iron(100) contact to monolayer WSSe (S side down)
functional: ML-r2SCAN+rVV10 with HSE06 band edges
remark: this method failed a lab check
φBn: 0.44 eV

Pt(001) on Ta3N5(011) (pseudobrookite structure)
functional: ML-r2SCAN+rVV10
remark: this method failed a lab check
work of separation W_sep: 2.09 J/m2